This document contains no calculations or measurements, only machine-learned estimates of what each named method would give. Some random noise has been added.

Next is the LaZn4 (relaxed from COD 2018489)/Si(001) heterointerface hosting an extra Ni atom between lattice sites (remark: an idealized interface), where surrogate r2SCAN puts the dopant segregation energy (best interface site relative to the semiconductor interior, negative if the interface is preferred) at -1.9 eV.
Here the segregation energy (negative when the best interface site is more stable than a site inside the semiconductor) for TaRh3 on Si(110) with H at an interstitial site at the interface (remark: an idealized interface) is given by surrogate r2SCAN as -0.7 eV.
Estimated interfacial segregation energy (energy at the preferred interface site, taking the semiconductor interior as zero) for an extra H atom between lattice sites at the plane of contact between amorphous Al2Hf2O7 and Si(001) (remark: an idealized interface; a learned potential made the glass) (surrogate r2SCAN): -0.46 eV.
Surrogate r2SCAN | an interface between YCu5 and Si(110) containing the As_Si substitutional defect (remark: an idealized interface) | interfacial dopant segregation energy | -1.3 eV
Property: best-site segregation energy (interface minus semiconductor interior); system: vanadium at an interstitial site at the interface of CoSi on Si(111) (remark: an idealized interface); surrogate r2SCAN value: about -2.20 eV.
With the surrogate r2SCAN functional, the bulk-to-interface transfer energy (dopant energy at the best interface site minus that in the semiconductor) for an interface between Sr (fcc) and Ge(001) containing substitutional Zn on the Ge site (remark: an idealized interface) works out to about -1.0 eV.
Density functional theory with surrogate r2SCAN puts the segregation energy (final minus initial energy as the dopant leaves the semiconductor interior for the best interface site) for the Cr interstitial at the interface of Si(110) with an overlayer of Cd (remark: an idealized interface) at -0.6 eV.
Going by surrogate r2SCAN, the segregation energy for substitutional Mg on the Si site at the junction of YGe (CrB type) and SiGe(001) (remark: an idealized interface) should be about -1.2 eV.
Question: For the Al_i defect in the interfacial region of Pt/Si(111) (remark: an idealized interface), what is the dopant segregation energy (best interface site relative to the semiconductor interior, negative if the interface is preferred) in surrogate r2SCAN? Answer: about -3.5 eV.
Density functional theory with surrogate r2SCAN puts the segregation energy (dopant energy at the best interface site minus that inside the semiconductor) for one Te atom in place of a host Si atom at the interface of amorphous Sc0.6La0.4O1.5 on Si(001) (remark: an idealized interface; a learned potential made the glass) at -0.89 eV.
If you need the segregation energy (negative when the best interface site is more stable than a site inside the semiconductor) for Sb occupying one Si site at the interface between K and SiGe(110) (remark: an idealized interface), surrogate r2SCAN gives about -1.4 eV.
The surrogate r2SCAN result for the interfacial segregation energy (energy at the preferred interface site, taking the semiconductor interior as zero) of the Ag interstitial located at the SiGe(110)/ScNi5 boundary (remark: an idealized interface) is -2.3 eV.
Using surrogate r2SCAN, we find that the interface segregation energy for Zn at a site normally held by Si at the interface of Sn on Si(111) (remark: an idealized interface) is -1.1 eV.
We consider the Sn-on-Si substitution at the junction of RhSi and Si(110) (remark: an idealized interface), for which the surrogate r2SCAN interfacial dopant segregation energy is about -0.5 eV.
